Estimates for ideal, clean interfaces

ML-predicted r2SCAN+rVV10 gives cubic YMg(100) on top of L12 Ni3Si(110) a work of separation of 4 J/m².
ML-predicted r2SCAN+rVV10 gives hexagonal Ti(0001) on top of cubic Ba3SnO(110) a work of separation of 1.4 J/m².
ML-predicted r2SCAN+rVV10 predicts that Ce(111) bonded to zircon-type HfSiO4(100) (remark: this method failed a lab check: a work of adhesion's change between two substrates) has a work of separation of 1.5 J/m².
ML-predicted r2SCAN+rVV10 gives cubic LaZn(111) on top of bcc Mo(111) a work of separation of 3.2 J/m².
ML-predicted r2SCAN+rVV10 gives bcc Na(111) on top of CsCl-type NdHg(110) a work of separation of 0.9 J/m².
ML-predicted r2SCAN+rVV10 predicts that hexagonal Cr2AlC(10-10) on top of tetragonal CuInS2(101) (remark: this method failed a lab check: work of separation) has a work of separation of 1.4 J/m².
ML-predicted r2SCAN+rVV10 gives rhombohedral KLaO2(10-14) on top of cubic CdSe(110) a work of separation of 0.6 J/m².
ML-predicted r2SCAN+rVV10 gives fcc Pd(111) on top of rhombohedral Sb2TeSe2(0001) (remark: this method failed a lab check: work of separation) a work of separation of 1.6 J/m².
ML-predicted r2SCAN+rVV10 gives tetragonal ZnCN2(110) on top of orthorhombic KAuO2(011) a work of separation of 0.5 J/m².
ML-predicted r2SCAN+rVV10 gives hexagonal LiPd(10-11) on top of hexagonal Be(0001) a work of separation of 2.9 J/m².
ML-predicted r2SCAN+rVV10 gives Pm-3m NdHg(110) on P-3m1 Rb2PtC2(10-10) (remark: this method failed a lab check: work of separation) a work of separation of 0.5 J/m².
ML-predicted r2SCAN+rVV10 gives hexagonal Co(10-11) on top of monoclinic Ni3Sn4(20-1) a work of separation of 2.9 J/m².